Surrogate-model predictions

We ran estimated HSE06 on a Li atom occupying an Al site paired with substitutional N on the O sublattice in corundum (Al2O3) (remark: shallow levels aren't counted) and found that its energy of the -1/-2 transition below the conduction band bottom is 5.53 eV.
When the B_Hf-V_O complex in monoclinic HfO2 (space group P21/c) is calculated with ML-HSE06, the charge-conserving binding energy for B_Hf(-2) + v_O(0) → B_Hf–v_O(-2) is 0.9 eV.
When a complex of Au substituting for Si and Ge on the Si site in 4H-SiC is calculated with estimated HSE06 (remark: shallow levels aren't counted), the thermodynamic charge transition level (0/-1) from the valence band is 0.86 eV.